TiN(001) deposited on Sr-ended SrSnO$_3$(010) (orthorhombic perovskite type) was studied in ML-r²SCAN+rVV10 with HSE06 band edges, where its n-SBH equals -0.36 eV.

A dilute Sb dopant in zirconium (P6$_3$/mmc) was studied in ML-r2SCAN, where its solution energy E$_{sol}$ (elemental solute reference) equals -1.50 eV.

AlAsSe$_3$ (C2/m) was studied in ML-r2SCAN, where its G-modulus equals 8.1 GPa.

Within ML-HSE06, Pr$_3$InO (Pm$\bar{3}$m) (remark: 4f levels left out) is found to have a predicted E$_{gap}$ of 0.00 eV.

Mn$_2$Fe$_2$TeAsSe$_6$ (Pc) was studied in ML-PBEsol+SOC, where its bulk resistivity at room temperature equals 151 μΩ-cm.

Within ML-r²SCAN+rVV10 with HSE06 band edges, Sb(0001) deposited on BaWO$_4$(101) (scheelite type) is found to have an n-SBH of 3.63 eV.

Ca$_2$Ir$_3$O$_8$(1 1 0) surface (C2/m) (from the bulk band edges) was studied in ML-r2SCAN, where its E$_{vac}$ − E$_{VBM}$ equals 4.70 eV.

Within ML-r²SCAN+U and HSE06, Co$_5$CrO$_{12}$ (P$\bar{1}$) is found to have a static dielectric constant ε$_0$ of 13.3.

Ga$_{10}$I$_4$Br$_6$Cl$_5$ (R3m) (temp. 300 K) was studied in ML-r²SCAN+rVV10, where its monoisotopic lattice thermal conductivity equals 0.51 W m⁻¹ K⁻¹.

Within an ML model of a learned potential, Se$_{0.72}$Sb$_{0.12}$Ge$_{0.09}$Ga$_{0.07}$ glass is found to have a density of 4.56 g/cm^3.

Li on Ca's site in CaAl2Te4 (P4/nbm) was studied in ML-r²SCAN+rVV10 with HSE06 band edges (remark: further charges may be stable), where its E(0/−1) - E$_{VBM}$ equals 0.08 eV.

Within ML-RPBE, Sr$_6$Tm$_3$Fe$_2$Cu$_{20}$Ge$_{20}$(1 3 3) surface (Fmmm) is found to have a ΔE$_{ads}$(CO) at the RPBE level of -1.10 eV.